Estimated by a model fitted to DFT

Crystal, System, Theory, Remark, Result
rock-salt tantalum monocarbide, Au–vacancy pair moving on the C sublattice, ML-estimated r2SCAN, -, migration barrier 4.03 eV
β-trisilicon tetranitride, (Mg(Si)–Fe(Si)) defect complex, ML-predicted HSE06, shallow levels aren't counted, charge-state transition level (2−/1−) referenced to the VBM 1.59 eV